According to ML-r2SCAN, YLi2Ge2 (space group P-3m1, No. 164) has an interband ε2 (1.25 eV) of 13.7. According to ML-r2SCAN, Ti6Co13Te3W3 (space group R-3m, No. 166) has an interband ε2 (1.25 eV) of 30.8. According to ML-r2SCAN, La2Pt17 (space group R-3m, No. 166) has an interband ε2 (1.25 eV) of 40.3. At the ML-r2SCAN level, TbPtGa (space group Pnma, No. 62) shows an interband ε2 (1.25 eV) of 27.2. At the ML-r2SCAN level, Mg13ScZnSn2 (space group P4/mmm) shows an interband ε2 (1.25 eV) of 47.4. At the ML-r2SCAN level, Ti2RuS4 (space group C2/m, No. 12) shows an interband ε2 (1.25 eV) of 19.7. According to ML-r2SCAN, YbZnAgAu3 (space group F-43m) has an interband ε2 (1.25 eV) of 31.3. According to ML-r2SCAN, La2Re4Si7Ge3Ru4 (space group P63/mmc) has an interband ε2 (1.25 eV) of 19.2. According to ML-r2SCAN, Y19Mg9Sc2Co3 (space group Immm, No. 71) has an interband ε2 (1.25 eV) of 27.2. At the ML-r2SCAN level, Sc9Al8Ga3Fe2Ru (space group Cmcm, No. 63) shows an interband ε2 (1.25 eV) of 32.4. According to ML-r2SCAN, HfNb6Ga2Sn8O19 (space group I-4m2) has an interband ε2 (1.25 eV) of 6.7. At the ML-r²SCAN+rVV10 level, Ca2GeAg3Sb4 (space group P-4m2) shows an interband ε2 (1.25 eV) of 11.6.